# Properties predicted by machine learning for known or invented materials (not first-principles results)

- amorphous SiAlON (20.6 at.% Si, 16.2 at.% Al, 58.8 at.% O and 4.4 at.% N): ML-r2SCAN+rVV10 (remark: a learned potential made the glass) density (d) 2.62 g/cm³
- amorphous Si-Ge (44 at.% Ge, balance Si): ML-r2SCAN+rVV10 (remark: a learned potential made the glass) density (d) 4.35 g/cm³
- amorphous Se-Zr-Te (28 at.% Zr and 26 at.% Te, balance Se): ML-r2SCAN+rVV10 (remark: a learned potential made the glass) density (d) 5.21 g/cm³
- amorphous S-Se-Si-Sc (32 at.% Se, 7 at.% Si and 5 at.% Sc, balance S): ML-r2SCAN+rVV10 (remark: a learned potential made the glass) density (d) 2.79 g/cm³
- amorphous aluminum tellurium oxide (Te/(Al+Te) = 0.48): ML-r2SCAN+rVV10 (remark: a learned potential made the glass) density (d) 4.50 g/cm³
- amorphous AlScSiHfON (24.3 at.% Al, 8.5 at.% Sc, 5.7 at.% Si, 2 at.% Hf, 49.4 at.% O and 10.1 at.% N): ML-r2SCAN+rVV10 (remark: a learned potential made the glass) density (d) 3.61 g/cm³
- amorphous Se-In-S-Te (27 at.% In, 19 at.% S and 16 at.% Te, balance Se): ML-r2SCAN+rVV10 (remark: a learned potential made the glass) density (d) 5.10 g/cm³
- amorphous Se-Ge-Sb (39 at.% Ge and 21 at.% Sb, balance Se): ML-r2SCAN+rVV10 (remark: a learned potential made the glass) density (d) 5.11 g/cm³
- amorphous Se-S-Te-Al (22 at.% S, 17 at.% Te and 11 at.% Al, balance Se): ML-r2SCAN+rVV10 (remark: a learned potential made the glass) density (d) 4.07 g/cm³
- amorphous SiAlON (27.2 at.% Si, 14.6 at.% Al, 22.1 at.% O and 36.1 at.% N): ML-r2SCAN+rVV10 (remark: a learned potential made the glass) density (d) 2.96 g/cm³
- amorphous tin barium indium zinc oxide (Sn0.81Ba0.08In0.07Zn0.04O1.845): ML-r2SCAN+rVV10 (remark: a learned potential made the glass) density (d) 6.43 g/cm³
- amorphous indium aluminum zirconium oxide (Al/(In+Al+Zr) = 0.33, Zr/(In+Al+Zr) = 0.23): ML-r2SCAN+rVV10 (remark: a learned potential made the glass) density (d) 5.43 g/cm³
- amorphous Si86Sb14 oxide: ML-r2SCAN+rVV10 (remark: a learned potential made the glass) density (d) 2.70 g/cm³
- amorphous aluminum silicon boron oxide (Si/(Al+Si+B) = 0.16, B/(Al+Si+B) = 0.14): ML-r2SCAN+rVV10 (remark: a learned potential made the glass) density (d) 2.86 g/cm³
- amorphous titanium magnesium aluminum oxide (Mg/(Ti+Mg+Al) = 0.25, Al/(Ti+Mg+Al) = 0.12): ML-r2SCAN+rVV10 (remark: a learned potential made the glass) density (d) 3.69 g/cm³
- amorphous Te53Si33S14: ML-r2SCAN+rVV10 (remark: a learned potential made the glass) density (d) 3.95 g/cm³
- amorphous Ge-doped TeO2 (24 cation % Ge): ML-r2SCAN+rVV10 (remark: a learned potential made the glass) density (d) 5.31 g/cm³
- amorphous Si70Ba20Y10 oxynitride with 59% N: ML-r2SCAN+rVV10 (remark: a learned potential made the glass) density (d) 3.81 g/cm³
- amorphous Ni31Ta26Ga22Si21 oxide: ML-r2SCAN+rVV10 (remark: a learned potential made the glass) density (d) 5.44 g/cm³
- amorphous Te-Ge-Se (25 at.% Ge and 7 at.% Se, balance Te): ML-r2SCAN+rVV10 (remark: a learned potential made the glass) density (d) 5.31 g/cm³
- amorphous In52Zn34Sn14 oxide: ML-r2SCAN+rVV10 (remark: a learned potential made the glass) density (d) 6.52 g/cm³
- amorphous zinc gallium tin oxide (Ga/(Zn+Ga+Sn) = 0.32, Sn/(Zn+Ga+Sn) = 0.1): ML-r2SCAN+rVV10 (remark: a learned potential made the glass) density (d) 5.59 g/cm³
- amorphous SiAlKON (23.6 at.% Si, 13.1 at.% Al, 5.5 at.% K, 34.7 at.% O and 23.2 at.% N): ML-r2SCAN+rVV10 (remark: a learned potential made the glass) density (d) 2.76 g/cm³
- amorphous Hf68Si32 oxynitride with 50% N: ML-r2SCAN+rVV10 (remark: a learned potential made the glass) density (d) 7.96 g/cm³
- amorphous Ge-Sn (21 at.% Sn, balance Ge): ML-r2SCAN+rVV10 (remark: a learned potential made the glass) density (d) 5.69 g/cm³
- amorphous Ge17Se71S12: ML-r2SCAN+rVV10 (remark: a learned potential made the glass) density (d) 3.93 g/cm³
- amorphous SnLaON (38.6 at.% Sn, 1.2 at.% La, 22.9 at.% O and 37.4 at.% N): ML-r2SCAN+rVV10 (remark: a learned potential made the glass) density (d) 6.35 g/cm³
- amorphous aluminum titanium silicon oxide (Ti/(Al+Ti+Si) = 0.35, Si/(Al+Ti+Si) = 0.09): ML-r2SCAN+rVV10 (remark: a learned potential made the glass) density (d) 3.37 g/cm³
- amorphous Sn48Si30Zn13In9 oxide: ML-r2SCAN+rVV10 (remark: a learned potential made the glass) density (d) 5.18 g/cm³
- amorphous N-B-Hf (26 at.% B and 13 at.% Hf, balance N): ML-r2SCAN (remark: a learned potential made the glass) density (d) 5.88 g/cm³
- amorphous aluminum silicon boron oxide (Si/(Al+Si+B) = 0.26, B/(Al+Si+B) = 0.21): ML-r2SCAN+rVV10 (remark: a learned potential made the glass) density (d) 2.58 g/cm³
- amorphous As35Si65: ML-r2SCAN+rVV10 (remark: a learned potential made the glass) density (d) 3.70 g/cm³